Surrogate-model predictions

- 2H-MoS2 in P63/mmc, Y on Mo's site next to interstitial Co: ML-HSE06 binding energy (positive if they attract) (Fermi level at the conduction band's bottom) 0.82 eV
- orthorhombic Si2N2O, interstitial Ti atoms in charge state +4: ML-predicted HSE06 rate-limiting migration barrier 1.23 eV
- ZrO2 in P21/c, Cr migration by the interstitial mechanism, monoclinic, charge +6: surrogate r2SCAN kinetic barrier to long-range diffusion 2.05 eV
- wurtzite AlN, potassium interstitial beside a carbon atom occupying a nitrogen site: ML-HSE06 Fermi-level-dependent binding energy at mid-gap 0.92 eV